# Surrogate-model predictions for known or invented materials (not simulated directly)

ML-r²SCAN+rVV10 run on glassy Si4C90N6 (ρ = 3.321 g/cm³) (remark: a learned potential made the glass) finished: formation energy = 0.53 eV/atom
ML-r²SCAN+rVV10 run on amorphous Sr17Ge5Te5Se73 (remark: a learned potential made the glass) finished: formation energy = -0.45 eV/atom
ML-r²SCAN+rVV10 run on glassy Si19Te68S13 (remark: a learned potential made the glass) finished: formation energy = -0.08 eV/atom
ML-r²SCAN+rVV10 run on amorphous Ta76Ba17Hf7 oxide (remark: a learned potential made the glass) finished: formation energy = -3.16 eV/atom
ML-r²SCAN+rVV10 run on glassy 70HfO2·17TiO2·13ZrO2 (remark: a learned potential made the glass) finished: formation energy = -3.66 eV/atom
ML-r2SCAN meta-GGA run on melt-quenched amorphous Mo57Co4Si2B37 (remark: a learned potential made the glass) finished: formation energy = -0.08 eV/atom
ML-r²SCAN+rVV10 run on glassy Al0.72Hf0.28O1.276N0.243 (remark: a learned potential made the glass) finished: formation energy = -3.03 eV/atom
ML-r²SCAN+rVV10 run on glassy Ge32Si36Te32 (remark: a learned potential made the glass) finished: formation energy = 0.13 eV/atom
ML-r²SCAN+rVV10 run on glassy 78.8SiO2·21.2Ga2O3 (remark: a learned potential made the glass) finished: formation energy = -2.61 eV/atom
ML-r²SCAN+rVV10 run on amorphous Al51Zr42La7 oxide (remark: a learned potential made the glass) finished: formation energy = -3.47 eV/atom
ML-r²SCAN+rVV10 run on glassy Al51C15H34 (ρ = 2.861 g/cm³) (remark: a learned potential made the glass) finished: formation energy = 0.13 eV/atom
ML-r²SCAN+rVV10 run on melt-quenched amorphous Sr66Ga23Si11 (remark: a learned potential made the glass) finished: formation energy = -0.19 eV/atom
ML-r²SCAN+rVV10 run on glassy 75.8TiO2·18.6Ta2O5·5.6Y2O3 (remark: a learned potential made the glass) finished: formation energy = -3.27 eV/atom
ML-r²SCAN+rVV10 run on glassy Ge21Te23S56 (remark: a learned potential made the glass) finished: formation energy = -0.13 eV/atom
ML-r²SCAN+rVV10 run on amorphous C76B24 at 3.440 g/cm³ (remark: a learned potential made the glass) finished: formation energy = 0.55 eV/atom
ML-r2SCAN meta-GGA run on amorphous Co53Si18B29 (remark: a learned potential made the glass) finished: formation energy = -0.11 eV/atom
ML-r²SCAN+rVV10 run on glassy 79.5SiO2·20.5Ga2O3 (remark: a learned potential made the glass) finished: formation energy = -2.62 eV/atom
ML-r²SCAN+rVV10 run on melt-quenched amorphous W63Zr5C32 (ρ = 2.505 g/cm³) (remark: a learned potential made the glass) finished: formation energy = 0.38 eV/atom
ML-r²SCAN+rVV10 run on glassy 76.2Al2O3·14.3Ta2O5·9.5ZrO2 (remark: a learned potential made the glass) finished: formation energy = -3.21 eV/atom
ML-r²SCAN+rVV10 run on glassy 51HfO2·35SiO2·14ZnO (remark: a learned potential made the glass) finished: formation energy = -3.21 eV/atom
ML-r2SCAN meta-GGA run on amorphous Fe68B19Ni10Mo3 (remark: a learned potential made the glass) finished: formation energy = 0.04 eV/atom
ML-r²SCAN+rVV10 run on glassy Sn19Ge9Se72 (remark: a learned potential made the glass) finished: formation energy = -0.20 eV/atom
ML-r2SCAN meta-GGA run on amorphous Fe58Ni22Al20 (remark: a learned potential made the glass) finished: formation energy = -0.08 eV/atom
ML-r²SCAN+rVV10 run on glassy Si0.85Y0.15O1.086N0.559 (remark: a learned potential made the glass) finished: formation energy = -2.37 eV/atom
ML-r²SCAN+rVV10 run on glassy Zr87O4H9 (ρ = 2.188 g/cm³) (remark: a learned potential made the glass) finished: formation energy = -0.18 eV/atom
ML-r²SCAN+rVV10 run on amorphous Si65Zr35 oxide (remark: a learned potential made the glass) finished: formation energy = -3.17 eV/atom
ML-r²SCAN+rVV10 run on glassy Si14B5C63N18 (ρ = 2.623 g/cm³) (remark: a learned potential made the glass) finished: formation energy = 0.12 eV/atom
ML-r²SCAN+rVV10 run on glassy 69.3Al2O3·24.6HfO2·6.1La2O3 (remark: a learned potential made the glass) finished: formation energy = -3.35 eV/atom
ML-r²SCAN+rVV10 run on amorphous Si41Al40Y19 oxynitride with 13% N (remark: a learned potential made the glass) finished: formation energy = -2.97 eV/atom
ML-r2SCAN meta-GGA run on melt-quenched amorphous Co71Zr6Ge18B5 (remark: a learned potential made the glass) finished: formation energy = -0.02 eV/atom
ML-r²SCAN+rVV10 run on glassy 75.8HfO2·24.2Al2O3 (remark: a learned potential made the glass) finished: formation energy = -3.55 eV/atom
ML-r²SCAN+rVV10 run on glassy 62.2In2O3·31.9ZnO·5.9Ga2O3 (remark: a learned potential made the glass) finished: formation energy = -1.75 eV/atom